# Properties predicted by machine learning for possibly hypothetical materials (not calculations)

Fm-3m RbCl(110)/F-43m ZnTe(110) junction by ML-r²SCAN+rVV10 with HSE06 band edges => barrier height for electrons going from ZnTe to RbCl 1.09 eV
F-43m BeTe(100)/Pbam Bi2Al4O9(010) junction by ML-r²SCAN+rVV10 with HSE06 band edges => barrier height for electrons going from Bi2Al4O9 to BeTe 1.39 eV
F-43m CdTe(111)B on Ia-3d Y3Al5O12(110) by ML-r²SCAN+rVV10 with HSE06 band edges => barrier height for electrons going from Y3Al5O12 to CdTe -2.42 eV
Fm-3m NaCl(100) on P21 Te2O5(001) by ML-r²SCAN+rVV10 with HSE06 band edges => barrier height for electrons going from Te2O5 to NaCl 3.82 eV
P21/c TaON(11-1)/P4mm BaTiO3(100) junction by ML-r²SCAN+rVV10 with HSE06 band edges => barrier height for electrons going from BaTiO3 to TaON 0.50 eV
I4/mmm Bi2O2Te(112)/P-6c2 BaTiSi3O9(0001) junction by ML-r²SCAN+rVV10 with HSE06 band edges => barrier height for electrons going from BaTiSi3O9 to Bi2O2Te -1.91 eV
Fm-3m LiBr(100) on C2221 Y3TaO7(110) by ML-r²SCAN+rVV10 with HSE06 band edges => barrier height for electrons going from Y3TaO7 to LiBr 1.54 eV
Ibam Ba2ZnSb2(110)/I-42d MgSiAs2(001) junction by ML-r²SCAN+rVV10 with HSE06 band edges => barrier height for electrons going from MgSiAs2 to Ba2ZnSb2 -0.21 eV
I-42d CaGeN2(101)/Pna21 BeSiN2(010) junction by ML-r²SCAN+rVV10 with HSE06 band edges => barrier height for electrons going from BeSiN2 to CaGeN2 -1.73 eV
Fm-3m Mg2Sn(110)/P4/mbm KAlF4(001) junction by ML-r²SCAN+rVV10 with HSE06 band edges => barrier height for electrons going from KAlF4 to Mg2Sn -4.37 eV
Pbcn CaNb2O6(110)/P21/m HfSe3(10-1) junction by ML-r²SCAN+rVV10 with HSE06 band edges => barrier height for electrons going from HfSe3 to CaNb2O6 0.75 eV
I-42m Zr3GeO8(101)/Pm-3m RbCaF3(110) junction by ML-r²SCAN+rVV10 with HSE06 band edges => barrier height for electrons going from RbCaF3 to Zr3GeO8 -0.54 eV
P213 FeSi(110)/Fm-3m BaS(100) junction by ML-r²SCAN+rVV10 with HSE06 band edges => barrier height for electrons going from BaS to FeSi -0.09 eV
P42/nmc HfO2(100)/P-3m1 PtS2(0001) junction by ML-r²SCAN+rVV10 with HSE06 band edges => barrier height for electrons going from PtS2 to HfO2 4.21 eV
P2/c ScTaO4(110)/P63/mmc InGaO3(11-20) junction by ML-r²SCAN+rVV10 with HSE06 band edges => barrier height for electrons going from InGaO3 to ScTaO4 2.26 eV
Fm-3m CdO(100)/P213 RuSi(110) junction by ML-r²SCAN+rVV10 with HSE06 band edges => barrier height for electrons going from RuSi to CdO -1.71 eV